| Crystal | Symmetry | Theory | Result |
|---|---|---|---|
| Cu6TiGeTa6O22 | #148 | ML-r²SCAN+U and HSE06 | optical dielectric constant 5.6 |
| BeSn7C32O32 | #146 | ML-r2SCAN meta-GGA | ε∞ (r2SCAN) 2.9 |
| Ca3Al3P5 | #2 | ML-HSE06 hybrid DFT | optical dielectric constant 7.4 |
| K3La3TmSi2PdO13 | C2/c | ML-r2SCAN meta-GGA | optical dielectric constant 3.9 |
| MgZnTe2 | #6 | ML-HSE06 hybrid DFT | optical dielectric constant 6.0 |
| Li2PbSiSe3S | #8 | ML-r2SCAN meta-GGA | ε∞ (r2SCAN) 6.9 |
| AgBi2Sb2AuSe7 | #9 | ML-HSE06 hybrid DFT | optical dielectric constant 14 |
| TaOI2 | #12 | ML-HSE06 hybrid DFT | optical dielectric constant 6.3 |